Surrogate-model predictions

formula; theory; remark; work of separation [J/m²]
Sr3SnO(100) on VN(100); ML-r²SCAN+rVV10; -; 1.19
YB2(11-20) on BiOBr(001); ML-r²SCAN+rVV10; this method failed a lab check: work of separation; 0.84
SiC2N4(111) on K2Se(111); ML-r²SCAN+rVV10; -; 0.99
ScGe(001) on V2B3(111); ML-r²SCAN+rVV10; -; 2.52
HfW2(100) on hexagonal NbN(10-10); ML-r²SCAN+rVV10; -; 3.5
TaN(11-20) (P-6m2) on Si2N2O(100); ML-r²SCAN+rVV10; this method failed a lab check: work of separation; 3.59
ScAs(100) on BaSnO3(100); ML-r²SCAN+rVV10; this method failed a lab check: work of separation; 1.46
Fm-3m TiC(100) on P42/mnm RuO2(101); ML-r²SCAN+rVV10; -; 2.05
Sc(0001)/KCl(110) (rock salt structure); ML-r²SCAN+rVV10; this method failed a lab check: a work of adhesion's change between two substrates; 0.72
Ga(100) on hexagonal CdSe(0001)A; ML-r²SCAN+rVV10; this method failed a lab check: work of separation; 0.81
Yb(111) on AlPO4(0001); ML-r²SCAN+rVV10; this method failed a lab check: work of separation; 2.17
P6/mmm TaB2(0001) on I4/mmm Sr2TiO4(001); ML-r²SCAN+rVV10; this method failed a lab check: work of separation; 1.37
LuMg(100) on CoSi2(111); ML-r²SCAN+rVV10; -; 3.7
P4/nmm HfSiS(001) on Pnma ScAlO3(100); ML-r²SCAN+rVV10; this method failed a lab check: work of separation; 0.38
Hf(10-10) on KLaO2(10-14); ML-r²SCAN+rVV10; this method failed a lab check: work of separation; 1.2
NbB(001) on TbMg(110); ML-r²SCAN+rVV10; -; 2.92
ScRh3(110) on HfW2(111); ML-r²SCAN+rVV10; -; 6.05
CuAu(110) on Te2O5(001); ML-r²SCAN+rVV10; this method failed a lab check: work of separation; 0.91
Ni3B(011) on LaRh2(110); ML-r²SCAN+rVV10; -; 4.42
SrF2(110) on KSmS2(10-14); ML-r²SCAN+rVV10; -; 0.79
Ca3Ti2O7(100) on BaI2(100); ML-r²SCAN+rVV10; -; 0.34
Cr3Si(111) on Cu2MgSiSe4(110); ML-r²SCAN+rVV10; this method failed a lab check: work of separation; 2.01
NiMnSb(110) on SiC(100) (F-43m); ML-r²SCAN+rVV10; this method failed a lab check: work of separation; 3.31
FeNi(001) on BaWO4(001); ML-r²SCAN+rVV10; this method failed a lab check: work of separation; 1.12